Estimates from a network trained on simulations (not first-principles results)

Calculations on LaHf₂MgCo (P4/mmm) with ML-r2SCAN yield an interband part of Im ε(ω) at a photon energy of 2 eV of 21. Calculations on Ba₃Zr₆In₁₅Ag₄Au (Cmcm) with ML-r2SCAN yield an interband part of Im ε(ω) at a photon energy of 2 eV of 23. With ML-r2SCAN, we obtain for Sr₂ScIn₇NiGe₃ (R3̄m) an interband part of Im ε(ω) at a photon energy of 2 eV of 27. With ML-r2SCAN, we obtain for Th₃Al₂C (I4/mmm) an interband part of Im ε(ω) at a photon energy of 2 eV of 24. With ML-r2SCAN, we obtain for ScTiSi₂ (Cmcm) an interband part of Im ε(ω) at a photon energy of 2 eV of 18. Calculations on Sr₂MgIn₃Al₄ (P4̄m2) with ML-r2SCAN yield an interband part of Im ε(ω) at a photon energy of 2 eV of 31. With ML-r2SCAN, we obtain for Zr₃Ni₄ (R3̄) an interband part of Im ε(ω) at a photon energy of 2 eV of 21. With ML-r2SCAN, we obtain for Pd2PtBi2 (R-3m) an interband part of Im ε(ω) at a photon energy of 2 eV of 17. Calculations on Sr3Ni2Al9 (Immm) with ML-r2SCAN yield an interband part of Im ε(ω) at a photon energy of 2 eV of 19. With ML-r2SCAN, we obtain for Pd₈AsF₂ (C2/m) an interband part of Im ε(ω) at a photon energy of 2 eV of 18. With ML-r2SCAN, we obtain for CaYMo9 (P63/mmc) an interband part of Im ε(ω) at a photon energy of 2 eV of 29. With ML-r2SCAN, we obtain for Sr₂Zn₅Al₅ (Pmmm) an interband part of Im ε(ω) at a photon energy of 2 eV of 29. With ML-r2SCAN, we obtain for SrPd₂Si₂ (C2/m) an interband part of Im ε(ω) at a photon energy of 2 eV of 13. With ML-r2SCAN, we obtain for Sc₃TiGaMoC₅ (P2₁/m) an interband part of Im ε(ω) at a photon energy of 2 eV of 15. Calculations on Ta₅Ga₂Al (I4/mcm) with ML-r2SCAN yield an interband part of Im ε(ω) at a photon energy of 2 eV of 20. Calculations on Y3Zn2Ge (Cmc21) with ML-r2SCAN yield an interband part of Im ε(ω) at a photon energy of 2 eV of 13.